Machine-learning estimates, not calculations

tetragonal TiAlN2 (001) [rock salt (100)]/tetragonal BiOI (001) by surrogate r2SCAN+rVV10 (remark: this method failed a lab check: work of separation) => W_sep 1 J/m2
tetragonal AgIn5Se8 (001)/tetragonal AlInAs2 (001) [zincblende (100)] by surrogate r2SCAN+rVV10 => W_sep 0.9 J/m2